Approximate values from a learned model (not calculations):

the Ni2BiTe2 bilayer was studied in ML-r²SCAN+rVV10 (remark: this method failed a lab check), where its work of separation equals 0.443 J m-2.
the CrAgB2S6 bilayer was studied in ML-r²SCAN+rVV10 (remark: this method failed a lab check), where its work of separation equals 0.331 J m-2.
Within ML-r²SCAN+rVV10, the VSbS4 bilayer (remark: this method failed a lab check) is found to have a work of separation of 0.283 J m-2.
the AgCSeO3F3 bilayer was studied in ML-r²SCAN+rVV10 (remark: this method failed a lab check), where its work of separation equals 0.191 J m-2.
Within ML-r²SCAN+rVV10, bilayer NbAlTe4 (remark: this method failed a lab check) is found to have a work of separation of 0.314 J m-2.
Within ML-r²SCAN+rVV10, bilayer NbTe2Br2 (remark: this method failed a lab check) is found to have a work of separation of 0.239 J m-2.
bilayer Nb2PdSe6 was studied in ML-r²SCAN+rVV10 (remark: this method failed a lab check), where its work of separation equals 0.355 J m-2.
Within ML-r²SCAN+rVV10, bilayer WAg2S4 (remark: this method failed a lab check) is found to have a work of separation of 0.235 J m-2.
Within ML-r²SCAN+rVV10, the TaTe4Cl bilayer (remark: this method failed a lab check) is found to have a work of separation of 0.308 J m-2.
bilayer TaOs2S2 was studied in ML-r²SCAN+rVV10 (remark: this method failed a lab check), where its work of separation equals 0.419 J m-2.
Within ML-r²SCAN+rVV10, the Bi2S2O9 bilayer (remark: this method failed a lab check) is found to have a work of separation of 0.373 J m-2.
the Sr2Se5 bilayer was studied in ML-r²SCAN+rVV10 (remark: this method failed a lab check), where its work of separation equals 0.339 J m-2.
Within ML-r²SCAN+rVV10, the CoNiSe4 bilayer (remark: this method failed a lab check) is found to have a work of separation of 0.686 J m-2.
Within ML-r²SCAN+rVV10, bilayer NiCrS4 (remark: this method failed a lab check) is found to have a work of separation of 0.414 J m-2.
Within ML-r²SCAN+rVV10, bilayer VO2I2 (space group 12) (remark: this method failed a lab check) is found to have a work of separation of 0.278 J m-2.
Within ML-r²SCAN+rVV10, the Zr5P2Te4 bilayer (remark: this method failed a lab check) is found to have a work of separation of 0.381 J m-2.
Within ML-r²SCAN+rVV10, the As2SO6 bilayer (remark: this method failed a lab check) is found to have a work of separation of 0.315 J m-2.
the TaWTe4 bilayer was studied in ML-r²SCAN+rVV10 (remark: this method failed a lab check), where its work of separation equals 0.370 J m-2.
bilayer P2S3 (space group 2) was studied in ML-r²SCAN+rVV10 (remark: this method failed a lab check), where its work of separation equals 0.231 J m-2.
the Na2Zr(OH)6 bilayer was studied in ML-r²SCAN+rVV10 (remark: this method failed a lab check), where its work of separation equals 0.453 J m-2.
the CuTiP2Te6 bilayer was studied in ML-r²SCAN+rVV10 (remark: this method failed a lab check), where its work of separation equals 0.315 J m-2.
Within ML-r²SCAN+rVV10, the NaB(SH)4 bilayer (remark: this method failed a lab check) is found to have a work of separation of 0.296 J m-2.
the CoBi2Te4 bilayer was studied in ML-r²SCAN+rVV10 (remark: this method failed a lab check), where its work of separation equals 0.327 J m-2.
the Mg2Cr2Se5 bilayer was studied in ML-r²SCAN+rVV10 (remark: this method failed a lab check), where its work of separation equals 0.316 J m-2.
bilayer Y2GeI2 (space group 166) was studied in ML-r²SCAN+rVV10 (remark: this method failed a lab check), where its work of separation equals 0.218 J m-2.
the As2TeO6 bilayer was studied in ML-r²SCAN+rVV10 (remark: this method failed a lab check), where its work of separation equals 0.422 J m-2.
Within ML-r²SCAN+rVV10, the Mn(OH)2 bilayer (remark: this method failed a lab check) is found to have a work of separation of 0.568 J m-2.
bilayer TiCAsH3O3 was studied in ML-r²SCAN+rVV10 (remark: this method failed a lab check), where its work of separation equals 0.257 J m-2.
the CsTaCl6 bilayer was studied in ML-r²SCAN+rVV10 (remark: this method failed a lab check), where its work of separation equals 0.220 J m-2.
Within ML-r²SCAN+rVV10, bilayer CoTe (remark: this method failed a lab check) is found to have a work of separation of 0.368 J m-2.
Within ML-r²SCAN+rVV10, the TaNiTe5 bilayer (remark: this method failed a lab check) is found to have a work of separation of 0.347 J m-2.
Within ML-r²SCAN+rVV10, bilayer HfNF (remark: this method failed a lab check) is found to have a work of separation of 0.400 J m-2.